Estimated by a model fitted to DFT

P42/nmc HfO2(001) on Fm-3m RbBr(100) by estimated r²SCAN+rVV10 -> work of separation 0.45 J/m²
I41/amd Mg2NF(001) on Pm-3m CsBr(110) by estimated r²SCAN+rVV10 -> work of separation 0.41 J/m²